Source of all values: a machine-learned model estimating the named method's output, not calculations or measurements. Some random noise has been added.

For the 1NN complex of B at a site normally held by Si with one Pt atom in place of a host Ge atom in SiGe, surrogate HSE06 gives the neutral binding energy (referenced to the two isolated neutral defects, positive if pairing is favoured) as -0.38 eV.
Method: surrogate HSE06; property: trapping energy (energy released when the neutral cluster binds one more neutral interstitial); structure: the dopant-decorated vacancy Te2V in Ge with one S atom in an interstitial position attached; value: 2.4 eV.
With the surrogate HSE06 functional, the attachment energy (one extra neutral interstitial joining a neutral cluster, positive if bound) for Ag at an interstitial site held at a complex of one vacancy and two C on adjoining lattice sites in Ge works out to 4.0 eV.
For a system consisting of a complex of Ru substituting for Si and In on the Si sublattice at nearest-neighbour separation in SiGe, ordered as zinc blende (the real alloy is random), the surrogate HSE06 neutral complex binding energy is about 0.8 eV.
Going by surrogate HSE06, the pairing energy (isolated neutral defects minus neutral pair, positive if bound) for a complex of the Se_Ge substitutional defect and substitutional Mg on the Ge site at nearest-neighbour separation in SiGe, ordered as zinc blende (the real alloy is random) should be 2.0 eV.
The surrogate HSE06 functional places the interstitial trapping energy (energy before capture minus energy after, neutral charge states throughout) for Si (Fd-3m) containing the W interstitial attached to a dopant-vacancy complex of composition MgV at about 2.33 eV.
Evaluating the trap binding energy (last interstitial only, all species neutral, positive if trapped) for a single Sc interstitial attached to the dopant-decorated vacancy Sb3V in silicon with surrogate HSE06 gives 2.04 eV.
For an extra Na atom between lattice sites attached to the dopant-decorated vacancy Sn2V in silicon, we find the surrogate HSE06 interstitial detachment energy (cost of moving the added interstitial far from the cluster, all species neutral) to be about 1.67 eV.
Evaluating the neutral complex binding energy for Br substituting for Si and the Ga-on-Si substitution on neighbouring sites in SiGe (F-43m) with surrogate HSE06 gives 1.3 eV.
